Estimated by a model fitted to DFT

At the estimated r2SCAN+rVV10 level, Ni(001) on Ta-ended Ta2N(10−11) (ε-Fe2N structure) (remark: this method has passed no lab check, and failed one on pairs that react) shows a W_sep of 5.17 J/m2. According to estimated r2SCAN+rVV10, Pbcn Mo2C(111) on I4/m Ti5Se4(110) has a W_sep of 2.46 J/m2. At the estimated r2SCAN+rVV10 level, the cubic ScPd3(111)/hexagonal perovskite Ba5Nb4O15(0001) interface (remark: this method failed a lab check: work of separation) shows a W_sep of 1.33 J/m2. According to estimated r2SCAN+rVV10, the tetragonal FePt(001)/rhombohedral NaRhO2(10-14) interface (remark: this method failed a lab check: work of separation) has a W_sep of 2.47 J/m2. According to estimated r2SCAN+rVV10, Re(0001) on TiSi2(001) (C49 structure) (remark: this method has passed no lab check, and failed one on pairs that react) has a W_sep of 4.01 J/m2. At the estimated r2SCAN+rVV10 level, the tetragonal BaNb4O6(001)/trigonal BaSb2O6(11-20) interface (remark: this method failed a lab check: work of separation) shows a W_sep of 2.06 J/m2. According to estimated r2SCAN+rVV10, Pm-3m KMgH3(100) on R-3c LaAlO3(01-12) has a W_sep of 2.68 J/m2. According to estimated r2SCAN+rVV10, P63/mmc Hf2S(10-12) on P-31m Li2ZrF6(10-10) (remark: this method failed a lab check: work of separation) has a W_sep of 0.74 J/m2. According to estimated r2SCAN+rVV10, the CaCu5-type ThIr5(10-10)/δ-Ni2Si(100) interface has a W_sep of 4.04 J/m2. At the estimated r2SCAN+rVV10 level, the hexagonal LaGa2(10-12)/fcc Rh(100) interface shows a W_sep of 3.67 J/m2. According to estimated r2SCAN+rVV10, the hexagonal NbSi2(0001)/cubic CaS(100) interface (remark: this method failed a lab check: work of separation) has a W_sep of 1.18 J/m2. According to estimated r2SCAN+rVV10, the cubic Co2MnGa(100)/chalcopyrite MgGeP2(001) interface (remark: this method failed a lab check: work of separation) has a W_sep of 3.18 J/m2.